ML estimates for known or invented materials.

Ba2ZrO4 (#139), F_O center / ML-r²SCAN with HSE06 band edges (remark: further charges may be stable) / ε(1+/0) − E_v 4.63 eV
Gd2Co(SeO4)2(TeO3)2 (#2) / ML-r²SCAN+U and PBEsol+U / high-frequency relative permittivity 3.73
ML GaTe supported on VN(100) / ML-r²SCAN+rVV10 / unrelaxed work of adhesion 0.40 J m⁻²
In0.125Al0.875N/Mg0.375Cd0.125Zn0.5O on GaN(0001) / ML-HSE06+SOC (remark: this method failed a lab check) / band offset VBM(first layer) − VBM(second layer) -0.23 eV
pyrite-type iridium(IV) selenide / ML-r2SCAN / α_V/3 at 300 K 8.7 ppm/K
KBi2CuS4 (#36), N_S center, in the growth that favours it most / ML-r²SCAN with HSE06 band edges (remark: further charges may be stable) / defect formation energy with E_F halfway between the VBM and CBM 3.02 eV
film of Cmcm ScGe2(021) on Cmc2_1 Si2N2O(010) / ML-r²SCAN+rVV10 (remark: this method failed a lab check) / work of interfacial separation 1.70 J m⁻²
K3AcLa2Bi2Se9 (#164) / ML-r²SCAN+rVV10 / estimated electronic band gap 2.08 eV